Estimates, from a fitted model

For each compound: ML-estimated thermal conductivity [W/(m K)]; ML-estimated Debye temperature [kelvins]; ML-estimated tensile modulus [GPa]
Ag2Pr4F9Mo2 | 2.1 250 75
HfZr2S6 | 5.5 253 62
HfCoSi | 6.3 386 267
Nb3Sn0.96Bi0.04S6 | 4.1 310 104
LaGdO3 | 2.1 384 165
Cd0.24Mn0.76Te | 2.1 155 32.1
Sc0.95Yb0.05AlO3 (R-3c) | 7.6 790 328
Zr0.6Ti0.4NiSb | 5.4 330 156